ML-DFT (r2SCAN) gives Y3Ag2Zn2Al4 (Immm) a density of states at the Fermi level with spin-orbit coupling of 0.46 per eV per atom.
ML-r²SCAN+rVV10 gives CoRhSb6 (C2/m) a density of states at the Fermi level with spin-orbit coupling of 0.007 per eV per atom.
ML-DFT (r2SCAN) predicts that WNi2Au6 (C2/m) has a density of states at the Fermi level with spin-orbit coupling of 0.52 per eV per atom.
ML-DFT (r2SCAN) predicts that Pr2GaSe (Cmcm) has a density of states at the Fermi level with spin-orbit coupling of 0.53 per eV per atom.
ML-DFT (r2SCAN) gives GeZr2Ti (Cmmm) a density of states at the Fermi level with spin-orbit coupling of 0.7 per eV per atom.
ML-DFT (r2SCAN) gives Sr2AgIr4Si3 (P1) a density of states at the Fermi level with spin-orbit coupling of 0.34 per eV per atom.
ML-DFT (r2SCAN) predicts that VRuRhPt (Pmmm) has a density of states at the Fermi level with spin-orbit coupling of 0.53 per eV per atom.
ML-r²SCAN+rVV10 predicts that La8InBi12BTe12 (Im-3) has a density of states at the Fermi level with spin-orbit coupling of 0.20 per eV per atom.